Surrogate-model predictions

According to estimated r²SCAN+rVV10, B2 ErMg(110)/cubic La₂Hf₂O₇(110) (remark: this method failed a lab check: work of separation) has a work of separation of 1.25 J/m².
According to estimated r²SCAN+rVV10, tetragonal NbAs(101)/rhombohedral Sr₂NI(0001) (remark: this method failed a lab check: work of separation) has a work of separation of 0.37 J/m².